Surrogate-model predictions

Task: estimate the ML-r2SCAN+rVV10 result for a HfMo2(111) [Fd-3m]/BeSe(110) [F-43m] junction (remark: this method failed a lab check: work of separation).
Answer: interface separation energy 2 J/m^2

Q: What does ML-r2SCAN+rVV10 give for Pm-3m NbRh3(111) on P6222 NbSi2(0001)?
A: The interface separation energy is 5.1 J/m^2.

Q: What does ML-r2SCAN+rVV10 give for a HoAs(100) [Fm-3m]/Ta2Si(101) [I4/mcm] junction?
A: The interface separation energy is 2.1 J/m^2.

Task: estimate the ML-r2SCAN+rVV10 result for a V3Ge(100) [Pm-3n]/TiSi2(010) [Cmcm] junction.
Answer: interface separation energy 3.7 J/m^2

Task: estimate the ML-r2SCAN+rVV10 result for a Pt(100) [Fm-3m]/YGa2(10-11) [P6/mmm] junction.
Answer: interface separation energy 4.5 J/m^2

Task: estimate the ML-r2SCAN+rVV10 result for a Cu(110) [Fm-3m]/CuBS2(103) [I-42d] junction (remark: this method failed a lab check: work of separation).
Answer: interface separation energy 1.5 J/m^2

Q: What does ML-r2SCAN+rVV10 give for the TiN(001)–O-ended delafossite-type PtCoO2(0001) interface (remark: this method has passed no lab check, and failed one on pairs that react)?
A: The work of interfacial separation per unit area is 3.5 J/m^2.

Task: estimate the ML-r2SCAN+rVV10 result for an YPt2(111) [Fd-3m]/Ti3AlC2(0001) [P6_3/mmc] junction.
Answer: interface separation energy 4.9 J/m^2

Q: What does ML-r2SCAN+rVV10 give for Pnma PtGe(001) on Pm-3m HoHg(110)?
A: The interface separation energy is 2.5 J/m^2.

Task: estimate the ML-r2SCAN+rVV10 result for the Ti(0001)–zircon-type ZrSiO4(100) interface (remark: this method failed a lab check: a work of adhesion's change between two substrates).
Answer: work of interfacial separation per unit area 2.1 J/m^2

Task: estimate the ML-r2SCAN+rVV10 result for La(111) on Ta-ended TaB2(0001) (aluminium diboride structure) (remark: this method has passed no lab check, and failed one on pairs that react).
Answer: work of interfacial separation per unit area 3.1 J/m^2

Task: estimate the ML-r2SCAN+rVV10 result for an Ir2Si(100) [Pnma]/Co2FeSi(100) [Fm-3m] junction.
Answer: interface separation energy 5.1 J/m^2